amorphous Y33Te39Se28
functional: ML-r2SCAN+rVV10
remark: a learned potential made the glass
Young's modulus E: 37.5 GPa

glassy Si₁₈.₈Sc₁₁Ti₄.₂La₁.₄O₆₄.₆
functional: ML-r2SCAN+rVV10
remark: a learned potential made the glass
Young's modulus E: 84 GPa

amorphous Te45Y29Zr26 oxide
functional: ML-r2SCAN+rVV10
remark: a learned potential made the glass
Young's modulus E: 70 GPa

glassy hafnium-germanium-selenium (6 at.% Hf, 17 at.% Ge and 77 at.% Se)
functional: ML-r2SCAN+rVV10
remark: a learned potential made the glass
Young's modulus E: 15.0 GPa

glassy Zr₁₅.₇Zn₁₂.₆Ga₁₁O₆₀.₆
functional: ML-r2SCAN+rVV10
remark: a learned potential made the glass
Young's modulus E: 114 GPa

glassy Nb₁₆.₅Si₁₁.₃Ge₂.₈O₆₉.₄
functional: ML-r2SCAN+rVV10
remark: a learned potential made the glass
Young's modulus E: 59 GPa

glassy Si₂₂.₄Al₂₂.₄O₈.₈N₄₆.₄
functional: ML-r2SCAN+rVV10
remark: a learned potential made the glass
Young's modulus E: 230 GPa

amorphous Zr48Al34La18 oxide
functional: ML-r2SCAN+rVV10
remark: a learned potential made the glass
Young's modulus E: 124 GPa

melt-quenched amorphous calcium-zirconium-lanthanum (70 at.% Ca, 25 at.% Zr and 5 at.% La)
functional: ML-r2SCAN meta-GGA
remark: a learned potential made the glass; the modulus is about 15% above a fully relaxed glass's
Young's modulus E: 21.2 GPa

glassy Na₄₁.₈Ba₁₈.₄Si₃.₂O₁₈.₇N₁₈
functional: ML-r2SCAN+rVV10
remark: a learned potential made the glass
Young's modulus E: 31.1 GPa

amorphous Mo88Bi12 oxide
functional: ML-r2SCAN+rVV10
remark: a learned potential made the glass
Young's modulus E: 40.4 GPa

glassy La₂₅.₂Al₁₄.₈O₆₀
functional: ML-r2SCAN+rVV10
remark: a learned potential made the glass
Young's modulus E: 87 GPa

amorphous Zr24Se60S16
functional: ML-r2SCAN+rVV10
remark: a learned potential made the glass
Young's modulus E: 30.2 GPa

amorphous Mg47Si40Au13 oxide
functional: ML-r2SCAN+rVV10
remark: a learned potential made the glass
Young's modulus E: 94 GPa

amorphous Ga93Se7 oxide
functional: ML-r2SCAN+rVV10
remark: a learned potential made the glass
Young's modulus E: 110 GPa

amorphous Zr71B21Co8
functional: ML-r2SCAN meta-GGA
remark: a learned potential made the glass; the modulus is about 15% above a fully relaxed glass's
Young's modulus E: 91 GPa